Estimates, from a fitted model

For each compound: ML-estimated refractive index; ML-estimated indentation hardness [GPa]; ML-estimated band-gap energy [eV]; ML-estimated bulk modulus [gigapascals]
KCaFe2F9 = 1.47, 2.40, 3.84, 48.9
Sr0.6Cd0.4F2 = 1.48, 1.65, 7.72, 77
Ge0.4Mg0.6F2 (space group Fm-3m, #225) = 1.53, 3.49, 6.43, 58
NaH3P2SbFeO10 = 1.68, 3.27, 2.64, 55
CuAl0.3Cr0.7O2 = 2.42, 8.1, 3.08, 166
Sr3.95Sc0.05Br6O = 1.79, 0.89, 5.70, 31.6
Pb(HO)2 = 1.96, 1.61, 3.84, 21.1
CuSeO4 = 1.87, 3.71, 2.68, 54
CsTaO3 = 2.02, 4.96, 3.86, 65
SiNi3O4F2 = 1.79, 7.2, 4.55, 141
KTa2AsO8 (space group P-1, #2) = 1.86, 5.8, 4.11, 60
Ba2Ta6S2O21 (space group C2/m, #12) = 2.01, 6.5, 3.75, 105
cesium metazirconate = 1.82, 3.09, 4.91, 47.5
Tm2Fe4Ag3Pd3O14 = 2.74, 5.9, 1.18, 154
LiCdF3 = 1.49, 1.54, 6.75, 69
FeCo5Ag2N6O = 3.40, 6.3, 0.72, 149
Si3(DyO3)4 = 1.80, 8.5, 6.88, 143
ZnN2Cl0.36H5.64Br2 = 1.70, 0.75, 4.82, 19.0
Ce2Sn3P4 = 4.16, 3.82, 0.55, 65
Sr3Fe2Ge3O12 = 1.89, 8.4, 2.55, 119
Cs2LiFeH6 = 1.80, 2.30, 2.58, 19.6
DyCrTeO6 (space group P-31c, #163) = 2.00, 8.5, 2.82, 157
Na3MnAsCO7 = 1.59, 2.09, 3.79, 60
Ba0.0525Cd0.273Cu0.1225F2Pb0.552 (space group Fm-3m, #225) = 1.67, 1.94, 3.96, 63